Values estimated by a neural network (not calculations):

Ba9Zr4SeO16 (P21/c)
functional: ML-HSE06 with spin-orbit coupling where it matters, averaged at 300 K
HSE06 mean hole effective mass m_h*: 2.48 m_e

interface of Al0.9375Ga0.0625Sb with AlSb grown on InP(001)
functional: ML-HSE06+SOC
remark: this method failed a lab check
ΔE_v (Al0.9375Ga0.0625Sb relative to AlSb): 0.04 eV

interface of BiGaO3 with K0.5Ag0.5TaO3 grown on SrZrO3(001)
functional: an ML model of a dielectric-dependent hybrid+SOC
remark: this method failed a lab check
ΔE_c (K0.5Ag0.5TaO3 relative to BiGaO3): 0.18 eV

NbGe2 on SiGe(110)
functional: ML-r2SCAN with HSE06 band edges
remark: this method failed a lab check
Schottky barrier to the conduction band: 0.68 eV

Ca3Hf2O7 (Cmcm), (021) facet
functional: ML-r2SCAN meta-GGA
ionization energy: 5.46 eV

AuGa2 on AlGaAs2(110)
functional: ML-r2SCAN meta-GGA
interface energy per unit area: 0.77 J/m^2

SrZnSe2 (Pmn21)
functional: ML-r2SCAN+rVV10
shear modulus μ: 22.6 GPa

ZnFe(CO3)2 (P-1)
functional: ML-r2SCAN+U
CBM effective mass: 3.4 m_e